Estimates for ideal, clean interfaces

* TiSi2(001) [Fddd]/CuAu3(111) stack: estimated r2SCAN+rVV10 work of separation 2.89 J/m^2
* P-6m2 NbN(10-11) on Fm-3m Yb(111): estimated r2SCAN+rVV10 work of separation 2.28 J/m^2
* cubic TaN(100)/ScNbO4(010) stack: estimated r2SCAN+rVV10 (remark: this method failed a lab check: work of separation) work of separation 1.72 J/m^2
* Y2C3(100)/AlGaAs2(001) [zincblende (100)] stack: estimated r2SCAN+rVV10 (remark: this method failed a lab check: work of separation) work of separation 2.09 J/m^2
* Ni2In3(01-11)/TmIn3(100) stack: estimated r2SCAN+rVV10 work of separation 1.83 J/m^2
* Nb2AlC(10-10)/Te(10-10) stack: estimated r2SCAN+rVV10 (remark: this method failed a lab check: work of separation) work of separation 1.88 J/m^2
* Pm-3m PaIr3(110) on Fmmm Cs2P3(001): estimated r2SCAN+rVV10 (remark: this method failed a lab check: work of separation) work of separation 0.62 J/m^2
* Fm-3m Au(100) on Aem2 Bi2TeO5(100): estimated r2SCAN+rVV10 (remark: this method failed a lab check: work of separation) work of separation 0.64 J/m^2
* Ti5Si3(10-10)/Cu(100) stack: estimated r2SCAN+rVV10 work of separation 3.87 J/m^2
* TaS2(0001)/TiGa3(001) stack: estimated r2SCAN+rVV10 work of separation 1.85 J/m^2
* Pnma LaYO3(110) on 4H SiC(0001)A: estimated r2SCAN+rVV10 work of separation 2.92 J/m^2
* LiPd(10-11)/CuAl2(101) stack: estimated r2SCAN+rVV10 work of separation 2.67 J/m^2
* P-6m2 MoC(10-10) on Pnma PtGe(001): estimated r2SCAN+rVV10 work of separation 2.7 J/m^2
* P6/mmm MgB2(10-11) on Cmcm Pd3S(001): estimated r2SCAN+rVV10 work of separation 2.68 J/m^2
* R-3m CdCl2(0001) on R-3m RbDyS2(10-14): estimated r2SCAN+rVV10 work of separation 0.29 J/m^2
* LaS(100)/Sr4As2O(001) stack: estimated r2SCAN+rVV10 (remark: this method failed a lab check: work of separation) work of separation 0.63 J/m^2
* Pm-3m VRh3(100) on R-3m Bi(0001): estimated r2SCAN+rVV10 work of separation 2.45 J/m^2
* RuAl(111)/VIr3(111) stack: estimated r2SCAN+rVV10 work of separation 4.63 J/m^2
* WB(001)/V3Sn(100) stack: estimated r2SCAN+rVV10 work of separation 4.18 J/m^2
* interface between Sn(100) and Ti-terminated TiB2(0001): estimated r2SCAN+rVV10 (remark: this method has passed no lab check, and failed one on pairs that react) work of separation 3.61 J/m^2
* HoTl(110)/hexagonal Co(10-10) stack: estimated r2SCAN+rVV10 work of separation 3.12 J/m^2
* Ti2GaN(0001)/Au(100) stack: estimated r2SCAN+rVV10 work of separation 4.51 J/m^2
* Fm-3m PaAs(100) on R-3m KLaTe2(10-11): estimated r2SCAN+rVV10 (remark: this method failed a lab check: work of separation) work of separation 0.42 J/m^2
* C2/m CoGe(100) on R-3m RbHoS2(10-14): estimated r2SCAN+rVV10 (remark: this method failed a lab check: work of separation) work of separation 0.88 J/m^2